Machine-learning estimates, not calculations

compound, system, method, "binding energy, neutral complex from neutral partners [eV]"
monoclinic HfO2, Ba_Hf-C_Hf complex, ML-predicted HSE06, 2.4